Approximate values: calculated results with some random noise added.

Q: What is the approximate HSE06 E_seg (relative to bulk InP) for S in place of As or P at the interface of In0.5Ga0.5As on InP(001) (1.43×10¹⁴ per cm²)? A: 0.0 eV.
Approximate r²SCAN puts the ΔE_seg (bulk Ge → interface) for carbon replacing germanium or silicon at the interface of Si0.5Ge0.5 grown on (001)-oriented germanium (0.78×10¹⁴ per cm²) (remark: the alloy is an ordered stand-in) at about -0.17 eV.
Estimated E_seg (relative to bulk In0.5Al0.5As) for As- or P-site N at the In0.5Al0.5As-on-InP(001) interface (0.72×10¹⁴ per cm²) (approximate r²SCAN): about 0.2 eV.
Approximate r²SCAN E_seg (relative to bulk In0.5Ga0.5As) for Zn substituting for Al, Ga or In at the In0.5Al0.5As/In0.5Ga0.5As(001) interface (0.72×10¹⁴ per cm²): -0.02 eV.
Our approximate HSE06 estimate of the ΔE_seg (bulk Si → interface) for interfacial Cu_i in Si0.75Ge0.25/Si(110) (1.19×10¹⁴ per cm²) (remark: the alloy is an ordered stand-in) is about -0.03 eV.
With exchange and correlation described by approximate r²SCAN, the E_seg (relative to bulk Al0.25Ga0.75N) for Sn in place of Al or Ga at the interface of Al0.25Ga0.75N on GaN(0001) (0.95×10¹⁴ per cm²) is about -0.07 eV.
Approximate HSE06 E_seg (relative to bulk Si0.5Ge0.5) for Tl_Ge or Tl_Si at the Si0.5Ge0.5/Si(001) interface (1.69×10¹⁴ per cm²) (remark: the alloy is an ordered stand-in): 0.1 eV.
The approximate HSE06 data give the E_seg (relative to bulk In0.5Al0.5P) for substitutional As on the P site at the In0.5Al0.5P/In0.5Ga0.5P(001) interface (1.55×10¹⁴ per cm²) as about -0.05 eV.
For a system consisting of Sn in place of Ge or Si at the interface of Ge on Si(110) (1.59×10¹⁴ per cm²), the approximate HSE06 ΔE_seg (bulk Si → interface) is about 0.0 eV.
The approximate r²SCAN prediction for the E_seg (relative to bulk In0.5Al0.5As) of Sc in place of Al, Ga or In at the interface of In0.5Al0.5As on In0.5Ga0.5As(001) (1.44×10¹⁴ per cm²) is about -0.02 eV.
Modelling Ge on (111) Si with Be substitution for either Ge or Si at the interface (1.95×10¹⁴ per cm²) with approximate r²SCAN, one finds that the ΔE_seg (bulk Ge → interface) is 0.23 eV.
The short answer is that the approximate r²SCAN E_seg (relative to bulk Si0.5Ge0.5) for P in place of Ge or Si at the interface of Si0.5Ge0.5 on Ge(001) (1.55×10¹⁴ per cm²) (remark: the alloy is an ordered stand-in) is about 0.0 eV.
The value we adopt for the approximate r²SCAN E_seg (relative to bulk Si0.75Ge0.25) of C substituting for Ge or Si at the Si/Si0.75Ge0.25(001) interface (0.41×10¹⁴ per cm²) (remark: the alloy is an ordered stand-in) is -0.10 eV.
Result for Ge on (110) Si with Mg substitution for either Ge or Si at the interface (1.59×10¹⁴ per cm²), approximate HSE06 level, ΔE_seg (bulk Ge → interface): about 0.08 eV.
Note that the approximate r²SCAN E_seg (relative to bulk Al0.25Ga0.75N) for Cd in place of Al or Ga at the interface of Al0.25Ga0.75N on GaN(0001) (2.85×10¹⁴ per cm²) is 0.05 eV.
